Estimates for ideal, clean interfaces

Crystal, Theory, Work of separation [J/m²]
P4/mmm FeNi(100) on Pm-3m TmTl(100), ML-estimated r2SCAN+rVV10, 3.71
NbC(100) (Fm-3m) covered by ThIr5(10-10) (P6/mmm), ML-estimated r2SCAN+rVV10, 3.08